# Machine-learning estimates for known or invented materials

ML-r2SCAN+rVV10 predicts that 25.8In2O3–45.3SnO2–28.9CaO glass (mol%) (remark: a learned potential made the glass) has a formation energy E_f of -2.03 eV atom⁻¹.

ML-r2SCAN+rVV10 gives As56Te25Se19 glass (remark: a learned potential made the glass) a formation energy E_f of 0.08 eV atom⁻¹.

ML-r²SCAN predicts that non-crystalline Co79Si7La14 (remark: a learned potential made the glass) has a formation energy E_f of 0.00 eV atom⁻¹.

ML-r2SCAN+rVV10 gives Si15Ge23Se62 glass (remark: a learned potential made the glass) a formation energy E_f of -0.26 eV atom⁻¹.

ML-r²SCAN predicts that non-crystalline Fe73Co19B8 (remark: a learned potential made the glass) has a formation energy E_f of 0.07 eV atom⁻¹.

ML-r2SCAN+rVV10 gives amorphous Si56Te44 (remark: a learned potential made the glass) a formation energy E_f of 0.08 eV atom⁻¹.

ML-r2SCAN+rVV10 predicts that 62.9SiO2–14.3B2O3–22.9GeO2 glass (mol%) (remark: a learned potential made the glass) has a formation energy E_f of -2.61 eV atom⁻¹.

ML-r2SCAN+rVV10 gives amorphous As75Ti25 oxide (remark: a learned potential made the glass) a formation energy E_f of -1.94 eV atom⁻¹.

ML-r2SCAN+rVV10 predicts that amorphous Ga62Ge24W14 oxide (remark: a learned potential made the glass) has a formation energy E_f of -1.95 eV atom⁻¹.

ML-r2SCAN+rVV10 predicts that Si0.68Al0.19Zr0.13O1.316N0.393 glass (remark: a learned potential made the glass) has a formation energy E_f of -2.58 eV atom⁻¹.

ML-r2SCAN+rVV10 gives 74ZrO2–26TiO2 glass (mol%) (remark: a learned potential made the glass) a formation energy E_f of -3.58 eV atom⁻¹.

ML-r2SCAN+rVV10 gives 77Al2O3–23HfO2 glass (mol%) (remark: a learned potential made the glass) a formation energy E_f of -3.30 eV atom⁻¹.

ML-r2SCAN+rVV10 gives 66.3SiO2–20.5Na2O–13.3BaO glass (mol%) (remark: a learned potential made the glass) a formation energy E_f of -2.84 eV atom⁻¹.

ML-r2SCAN+rVV10 gives Sb15Ge5Te80 glass (remark: a learned potential made the glass) a formation energy E_f of 0.07 eV atom⁻¹.

ML-r2SCAN+rVV10 predicts that Ge33Se37Te30 glass (remark: a learned potential made the glass) has a formation energy E_f of -0.08 eV atom⁻¹.

ML-r²SCAN gives Mo51N49 glass (remark: a learned potential made the glass) a formation energy E_f of -0.32 eV atom⁻¹.